# ML estimates for materials that may not exist

## Hf2 O6 Rb1 Sb1 (Pmn2<sub>1</sub>)
ML-r²SCAN shifted to the HSE06 gap results
Δn(λ → ∞): 0.066

## HfZnPd<sub>2</sub> intermetallic (I4/mmm)
ML-DFT (r2SCAN) results
net magnetization: 0.000 μ_B/atom

## Mg2CuGe2 (C2/m)
ML-DFT (r2SCAN) results
absorption cross section per unit volume of a small sphere in water from 700 to 1350 nm: 6.15 μm²/μm³

## Sc<sub>4</sub>Ru<sub>2</sub>PdAg intermetallic (Pnma)
ML-DFT (r2SCAN) results
reflectance (λ = 550 nm): 46.0 %